Predictions of a model fitted to DFT for real and hypothetical materials.

Compound & Space group & System & Functional & Result \\
\hline
Rb2HgGeTe4 & Fddd & temperature: 300 & ML-r²SCAN+rVV10 & isotopically pure average lattice thermal conductivity at 300 K (r2SCAN, BTE) 0.282 W m⁻¹ K⁻¹ \\
BaMg2As2 & P-3m1 & at 300 K & ML-r²SCAN+rVV10 & kL (no isotope scattering) 7.3 W m⁻¹ K⁻¹ \\
SiOS & I41/a & temperature: 300 & ML-DFT (r2SCAN) & isotopically pure average lattice thermal conductivity at 300 K (r2SCAN, BTE) 1.84 W m⁻¹ K⁻¹ \\
CaSn(YO₃)₂ & R-3 & T = 300 K & ML-DFT (r2SCAN) & kL (no isotope scattering) 4.9 W m⁻¹ K⁻¹ \\
Tm3WO6(CO3) & P63 & at 300 K & ML-DFT (r2SCAN) & kL (no isotope scattering) 2.63 W m⁻¹ K⁻¹ \\
CaAl₂SiP₄ & Pmn2₁ & temperature: 300 & ML-r²SCAN+rVV10 & isotopically pure average lattice thermal conductivity at 300 K (r2SCAN, BTE) 8.6 W m⁻¹ K⁻¹ \\
Cs₃RbAl₂H₈F₂ & P4/mmm & T = 300 K & ML-DFT (r2SCAN) & kL (no isotope scattering) 2.14 W m⁻¹ K⁻¹ \\
Mg₄V₂WO₁₂ & R-3 & temperature: 300 & ML-DFT (r2SCAN) & isotopically pure average lattice thermal conductivity at 300 K (r2SCAN, BTE) 5.0 W m⁻¹ K⁻¹ \\
LaMgCuP₂ & P1 & T = 300 K & ML-DFT (r2SCAN) & kL (no isotope scattering) 2.31 W m⁻¹ K⁻¹ \\
Zr₂Fe₅O₂F₁₈ & Pm-3n & T = 300 K & ML-r²SCAN+U & kL (no isotope scattering) 3.05 W m⁻¹ K⁻¹ \\
MgSiB2N4 & I-4 & temperature: 300 & ML-DFT (r2SCAN) & isotopically pure average lattice thermal conductivity at 300 K (r2SCAN, BTE) 74 W m⁻¹ K⁻¹ \\
HfTeO₄ & C2 & T = 300 K & ML-DFT (r2SCAN) & kL (no isotope scattering) 2.50 W m⁻¹ K⁻¹ \\
RbAgTe & P4/nmm & - & ML-r²SCAN+rVV10 & isotopically pure average lattice thermal conductivity at 300 K (r2SCAN, BTE) 0.55 W m⁻¹ K⁻¹ \\
HfZr₇Mo₁₆O₆₄ & C2/m & T = 300 K & ML-DFT (r2SCAN) & kL (no isotope scattering) 1.11 W m⁻¹ K⁻¹ \\
PdSeO4 & C2/c & at 300 K & ML-DFT (r2SCAN) & kL (no isotope scattering) 4.8 W m⁻¹ K⁻¹ \\
LiCdScO₃ & P-1 & - & ML-DFT (r2SCAN) & isotopically pure average lattice thermal conductivity at 300 K (r2SCAN, BTE) 6.2 W m⁻¹ K⁻¹ \\
Cs2Ra2PtI3Cl5 & I-4m2 & - & ML-r²SCAN+rVV10 & isotopically pure average lattice thermal conductivity at 300 K (r2SCAN, BTE) 0.46 W m⁻¹ K⁻¹ \\
MgAs₂O₆ & P6₃/mcm & - & ML-DFT (r2SCAN) & isotopically pure average lattice thermal conductivity at 300 K (r2SCAN, BTE) 18.7 W m⁻¹ K⁻¹ \\
SrBeO₂ & Cmcm & T = 300 K & ML-DFT (r2SCAN) & kL (no isotope scattering) 7.6 W m⁻¹ K⁻¹ \\
Ba3Mn2TaO9 & C2/m & at 300 K & ML-DFT (r2SCAN) & kL (no isotope scattering) 5.8 W m⁻¹ K⁻¹ \\
Cs₄Sn₂Te₇ & C2/c & - & ML-r²SCAN+rVV10 & isotopically pure average lattice thermal conductivity at 300 K (r2SCAN, BTE) 0.256 W m⁻¹ K⁻¹ \\
MgMn₃Cd₂Sn₃Te₃ & Fdd2 & - & ML-DFT (r2SCAN) & isotopically pure average lattice thermal conductivity at 300 K (r2SCAN, BTE) 0.83 W m⁻¹ K⁻¹ \\
ZnAl₉ZrO₁₅(BO₃) & P6₃/m & T = 300 K & ML-DFT (r2SCAN) & kL (no isotope scattering) 7.9 W m⁻¹ K⁻¹ \\
YV₃Cu₁₂Te₁₂Se₃ & Cc & - & ML-r²SCAN+rVV10 & isotopically pure average lattice thermal conductivity at 300 K (r2SCAN, BTE) 1.85 W m⁻¹ K⁻¹ \\
La4Ga2Ag2Te5S5 & Cmc21 & at 300 K & ML-r²SCAN+rVV10 & kL (no isotope scattering) 1.01 W m⁻¹ K⁻¹ \\
BaBiVO₅ & P-1 & T = 300 K & ML-DFT (r2SCAN) & kL (no isotope scattering) 1.90 W m⁻¹ K⁻¹ \\
CsSnSb & P3m1 & temperature: 300 & ML-DFT (r2SCAN) & isotopically pure average lattice thermal conductivity at 300 K (r2SCAN, BTE) 1.74 W m⁻¹ K⁻¹ \\
ThAsH & P6₃/mmc & temperature: 300 & ML-DFT (r2SCAN) & isotopically pure average lattice thermal conductivity at 300 K (r2SCAN, BTE) 21.0 W m⁻¹ K⁻¹ \\
Cs₂AgRhF₆ & R-3m & T = 300 K & ML-r²SCAN+U & kL (no isotope scattering) 0.76 W m⁻¹ K⁻¹ \\
La₆NO₁₂ & Cc & T = 300 K & ML-DFT (r2SCAN) & kL (no isotope scattering) 2.21 W m⁻¹ K⁻¹ \\
KBa₂IO₆ & R-3 & temperature: 300 & ML-r²SCAN+D4 & isotopically pure average lattice thermal conductivity at 300 K (r2SCAN, BTE) 0.91 W m⁻¹ K⁻¹ \\
CdSiSbAs & I2₁2₁2₁ & T = 300 K & ML-r²SCAN+rVV10 & kL (no isotope scattering) 4.9 W m⁻¹ K⁻¹ \\